Machine-learning estimates, not calculations

| Formula | Functional | Remark | Ideal work of separation (W_sep) [J m-2] |
|---|---|---|---|
| Ba2In2O5(100) on top of Cs2P3(111) | ML-estimated r²SCAN+rVV10 | - | 0.98 |
| Pm-3m ScAl3(100) on Pnma SrSnO3(010) | ML-estimated r²SCAN+rVV10 | this method failed a lab check: work of separation | 2.82 |